Si12H9Cl3N2Sn (P-1) by ML-r2SCAN+rVV10 => predicted band gap 1.82 eV
Cs1 Cu2 Te6 Y3 (710) surface (No. 12), from the bulk band edges by ML-hybrid DFT (HSE06) => ionization potential 4.61 eV
Cl14 In6 S1 Se1 (No. 112) by ML-r2SCAN+rVV10 => shear modulus 11.9 GPa
Ag1 In1 Mg1 Se3 (No. 8) by ML-DFT (r2SCAN) => shear modulus 14.1 GPa
Ag3 As12 Ge6 K1 Sn4 (No. 160) by ML-r2SCAN+rVV10 => shear modulus 26.4 GPa
PoS2 (C2/m) by ML-r2SCAN+rVV10 => predicted band gap 1.20 eV
amorphous Co-B-Ga alloy (18 at.% B and 10 at.% Ga, balance Co) by ML-DFT (r2SCAN) (remark: a learned potential made the glass; the modulus is about 15% above a fully relaxed glass's) => Young's modulus 161 GPa
Li1 P1 Rb2 S4 (No. 70), Li vacancy migration, ion charge: 2, path: the easiest by ML-HSE06 on a learned potential's paths => migration barrier 0.67 eV
Au7 Ca1 Zn5 (No. 187) by ML-DFT (r2SCAN) => plasma frequency 5.74 eV
interface between crystalline OsNb and a-ZrO2, with 4.5 O/nm² at the interface by ML-DFT (r2SCAN) (remark: a learned potential made the glass) => unrelaxed work of separation 3.61 J/m²
Al1 Sc1 Tl2 Zn2 (No. 187) by ML-DFT (r2SCAN) => plasma frequency 4.62 eV
TiRe7Hg4Os7W (P4/nmm) by ML-DFT (r2SCAN) => bulk modulus 185 GPa
Hf2 N1 (001) surface (No. 141) by ML-DFT (r2SCAN) => adsorption energy of H by r2SCAN -0.86 eV
B1 Eu1 Li1 P2 Se6 (No. 9) by ML-hybrid DFT (HSE06) => predicted band gap 2.01 eV
O12 Po2 Se1 Ti3 (No. 6) by ML-DFT (r2SCAN) (remark: without LO-TO splitting) => highest zone-center phonon frequency 860 cm⁻¹
LaZnSn (P63/mmc) by ML-hybrid DFT (HSE06) => predicted band gap 0.00 eV